# Approximate values from a learned model for materials that may not exist

ML-r2SCAN+rVV10 run on monolayer PbI2 on CoSi2(111) finished: unrelaxed separation energy per unit area = 0.25 J/m^2
ML-r2SCAN+rVV10 run on WSi2N4 monolayer/NiSi2(111) finished: unrelaxed separation energy per unit area = 0.32 J/m^2